At the ML-DFT (r2SCAN) level, hexagonal Hf$_{4}$AlSnN$_{2}$ in P$\bar{6}$m2 shows a cohesive energy of 6.4 eV atom⁻¹. At the ML-DFT (r2SCAN) level, Fr2LiLa3S6 in C2/m shows a cohesive energy of 4.8 eV atom⁻¹. At the ML-DFT (r2SCAN) level, tetragonal Zr$_{2}$PdGe$_{2}$ in P4/mbm shows a cohesive energy of 5.5 eV atom⁻¹. At the ML-DFT (r2SCAN) level, trigonal Hf$_{3}$Sc$_{5}$TiN$_{3}$ in P3m1 shows a cohesive energy of 5.9 eV atom⁻¹. According to ML-r2SCAN+rVV10, monoclinic SnPtTe in P2$_{1}$/c has a cohesive energy of 4.6 eV atom⁻¹. At the ML-r2SCAN+rVV10 level, RbI2 in P21/c shows a cohesive energy of 2.4 eV atom⁻¹. At the ML-DFT (r2SCAN) level, RaNiIO6 in P312 shows a cohesive energy of 4.0 eV atom⁻¹. At the ML-r2SCAN+rVV10 level, rhombohedral LaSb$_{2}$Te$_{4}$ in R$\bar{3}$m shows a cohesive energy of 3.5 eV atom⁻¹. According to ML-r2SCAN+rVV10, tetragonal Na$_{4}$HgI$_{4}$ in I4/m has a cohesive energy of 2.5 eV atom⁻¹. At the ML-DFT (r2SCAN) level, monoclinic CsCr$_{3}$S$_{5}$ in C2/m shows a cohesive energy of 4.1 eV atom⁻¹. According to ML-DFT (r2SCAN), hexagonal AgCrGe$_{4}$ in P6$_{2}$22 has a cohesive energy of 3.4 eV atom⁻¹. According to ML-DFT (r2SCAN), cubic ZrAlIr$_{4}$Rh$_{4}$ in F$\bar{4}$3m has a cohesive energy of 6.5 eV atom⁻¹. At the ML-DFT (r2SCAN) level, tetragonal Mg$_{4}$GaSi$_{15}$W$_{6}$C$_{2}$ in P$\bar{4}$m2 shows a cohesive energy of 5.2 eV atom⁻¹. According to ML-DFT (r2SCAN), Cl2Cu3Ag8 in C2 has a cohesive energy of 3.0 eV atom⁻¹. According to ML-r2SCAN+rVV10, rhombohedral B$_{5}$Se$_{3}$S$_{2}$Br$_{5}$ in R3c has a cohesive energy of 4.0 eV atom⁻¹. At the ML-DFT (r2SCAN) level, MgPtF6 in R-3 shows a cohesive energy of 4.0 eV atom⁻¹. According to ML-r2SCAN+rVV10, monoclinic FrAm$_{2}$Cl$_{8}$ in C2/m has a cohesive energy of 3.8 eV atom⁻¹. According to ML-r2SCAN+rVV10, Na2CaSnSe2S2 in P2/m has a cohesive energy of 3.8 eV atom⁻¹. According to ML-DFT (r2SCAN), orthorhombic Ca$_{2}$TaN$_{3}$ in Cmc2$_{1}$ has a cohesive energy of 5.9 eV atom⁻¹. According to ML-r2SCAN+rVV10, CePbO₂I in Pnma has a cohesive energy of 5.3 eV atom⁻¹. At the ML-DFT (r2SCAN) level, Sr3Ti4 in R-3 shows a cohesive energy of 3.2 eV atom⁻¹. According to ML-DFT (r2SCAN), tetragonal CaSn$_{4}$O$_{5}$ in I4/m has a cohesive energy of 4.6 eV atom⁻¹. According to ML-DFT (r2SCAN), orthorhombic MnLa$_{3}$Zn in Cmcm has a cohesive energy of 3.3 eV atom⁻¹. According to ML-r2SCAN+rVV10, Sr3ZrTc2O12 in P2/c has a cohesive energy of 5.9 eV atom⁻¹.